We used a machine-learned model to estimate what the named method would give for every value below; these are not calculations or measurements. Some random noise has been added.

In estimated HSE06 hybrid DFT, the pairing energy (positive means attraction) for neutral pair from neutral constituents associated with Sr on Si's site next to interstitial Cl in diamond cubic Si (Fd-3m) is 2.27 eV.
Going by estimated r2SCAN meta-GGA, the segregation energy (negative when the best interface site is more stable than a site inside the semiconductor) for Be on the Ge sublattice at the interface between a-La2O3 and Ge(001) (remark: an idealized interface; a learned potential made the glass) should be about -1.90 eV.
For rock salt-structured TaN(001) covered first with 4.2e14 S atoms per square centimetre and then with W(110) (remark: not checked against measurements), estimated r2SCAN meta-GGA gives the relaxed adhesion energy (work per area to split the interface, minimized over which surface keeps the impurity) as 1.7 J/m^2.
The pair binding energy (neutral pair from neutral constituents, positive means attraction) for substitutional calcium on the silicon site neighboring a sulfur interstitial defect (Ca_{Si}–S_{i}) in zinc-blende Si0.5Ge0.5 (F-43m, ordered mixed crystal), according to estimated HSE06 hybrid DFT, is 2.0 eV.
With the estimated r2SCAN meta-GGA functional, the separation energy per unit area (after relaxation, impurity kept on the side that minimizes the energy) for Mo2C(101) covered first with B at a dose of 1.3e15 cm^-2 and then with Mo(110) (remark: not checked against measurements) works out to 4.59 J/m^2.
The estimated r2SCAN meta-GGA result for the dopant segregation energy of an interstitial Sc atom sitting between the Rh (fcc) film and the Si(111) surface (remark: an idealized interface) is -3.53 eV.
Estimated r2SCAN meta-GGA | an interstitial Au atom at the buried interface of AuCu-covered Si(001) (remark: an idealized interface) | solute segregation energy (energy with the dopant at its preferred interface site less that with it in the semiconductor) | about -1.33 eV
Turning to the B interstitial sitting between the Mo3Ge (A15) film and the Ge(110) surface (remark: an idealized interface), the estimated r2SCAN meta-GGA dopant segregation energy (best interface site relative to the semiconductor interior, negative if the interface is preferred) amounts to -2.5 eV.
The estimated r2SCAN meta-GGA result for the segregation energy per atom (most stable interface position minus a position inside the semiconductor) of one Cu atom in an interstitial position at the SiGe(001) face beneath a layer of Nb3Au (remark: an idealized interface) is -1.88 eV.
As for a Mo–Nb defect pair (Mo(i)–Nb(i)) in rhombohedral perovskite lanthanum aluminate, the binding energy Eb for neutral defects (energy cost of separating the pair) with estimated HSE06 hybrid DFT comes out at about 2.7 eV.
For a single Sb atom replacing Si at the buried interface of WNi4-covered Si(111) (remark: an idealized interface), estimated r2SCAN meta-GGA gives the segregation energy as -0.9 eV.
The total cluster binding energy for the vacancy-centred AlPV cluster in diamond-cubic germanium (remark: all defects neutral), according to estimated HSE06 hybrid DFT, is 1.9 eV.
For an interface between W and Si(110) containing an interstitial Mo atom (remark: an idealized interface), the best-site segregation energy expected from estimated r2SCAN meta-GGA is -1.7 eV.
Within estimated HSE06 hybrid DFT, the E<sub>bind</sub> for neutral defects (positive = bound) for a vacancy of Zn next to interstitial Mn in zinc-blende ZnS (F-43m) comes to 6.0 eV.
